Compound & Symmetry & System & Theory & Remark & Result \\
\hline
Ba3Sr4O7 (barium strontium oxide) & Immm & native Sr interstitial & ML-r2SCAN with HSE06 band edges & further charges may be stable & transition level above valence band (+1/0) 3.91 eV \\
La6NTe5 & C2/m & - & ML-r2SCAN+rVV10 & - & plasma frequency 2.36 eV \\
InSn2Pd3 intermetallic & P2/m & - & ML-r2SCAN meta-GGA & - & estimated band gap 0.00 eV \\
HfTiB4 (hafnium titanium boride) & P6/mmm & - & ML-r2SCAN meta-GGA & - & formation energy -1.08 eV/atom \\
Ir2Zn3Pd2 intermetallic & P6_3/mmc & - & ML-r2SCAN meta-GGA & - & plasma frequency 4.50 eV \\
CaHgSn intermetallic & Pnma & neutral Sn vacancy defect, in the tin-rich limit & ML-r2SCAN meta-GGA & - & formation energy 0.95 eV \\
Pd2CdIn2 intermetallic & P-3m1 & one palladium and one indium atom with their lattice sites swapped, charge: 0 & ML-r2SCAN meta-GGA & - & energy to exchange two nearby atoms 1.77 eV \\
Nd2V2O4(CO3)4·H2O & C2/c & - & ML-r2SCAN meta-GGA & - & electron effective mass 13.5 m_e \\